Machine-learning estimates, not calculations

Q: What does estimated HSE06 give for the Nb_Si-P_Si complex in Si-I (remark: shallow levels aren't counted)?
A: The transition level below conduction band (+1/0) is 0.27 eV.

Task: estimate the ML-predicted HSE06 result for the Si_C-Cu_i complex in diamond (remark: shallow levels aren't counted).
Answer: thermodynamic +1/0 level above the valence band 3.35 eV

Q: What does ML-predicted HSE06 give for P on the Ga sublattice paired with Re substituting for Ga at nearest-neighbour distance in β-Ga2O3 (C2/m)?
A: The energy released by the reaction P_Ga(+2) + Re_Ga(+1) → P_Ga–Re_Ga(+3) is -0.5 eV.

Q: What does ML-predicted HSE06 give for a vacancy of O next to interstitial Ni in bixbyite In2O3 (Ia-3) (remark: shallow levels aren't counted)?
A: The E(+1/0) − E_VBM is 2.52 eV.

Task: estimate the ML-estimated HSE06 result for the C_O substitutional defect and In on the Al sublattice on neighbouring sites in α-Al2O3.
Answer: charge-conserving binding energy for C_O(-2) + In_Al(0) → C_O–In_Al(-2) 0.79 eV

Q: What does ML-predicted HSE06 give for the Sc_B-H_i pair in bulk hexagonal BN?
A: The pair binding energy at total charge -1 is 1.19 eV.

Q: What does estimated HSE06 give for Sr on In's site next to Y on Zn's site in crystalline InGaZnO4, with Ga and Zn ordered in rows?
A: The E_B (neutral) is 2.86 eV.

Q: What does ML-HSE06 give for the Si_Ga-Ni_i pair in zinc-blende GaP (F-43m) (remark: shallow levels aren't counted)?
A: The transition level below conduction band (+2/+1) is 2.2 eV.

Task: estimate the ML-estimated r2SCAN result for the +3 state of interstitial Mn in Si2N2O (Cmc21) (orthorhombic).
Answer: migration enthalpy 0.62 eV

Task: estimate the estimated HSE06 result for a single Sr atom replacing Si in the first coordination shell of a single Al atom replacing Si in alpha-quartz SiO2 (remark: shallow levels aren't counted).
Answer: transition level above valence band (+2/+1) 0.22 eV

Task: estimate the ML-predicted HSE06 result for the Sc-on-Zn substitution directly beside one N atom in place of a host O atom in wurtzite ZnO.
Answer: binding energy (positive if they attract) (Fermi level at the conduction band's bottom) 0.75 eV

Q: What does ML-HSE06 give for the first-neighbour pair formed by N substituting for O and Si substituting for La in rhombohedral LaAlO3 (remark: shallow levels aren't counted)?
A: The +1/0 level, VBM-referenced is 1.74 eV.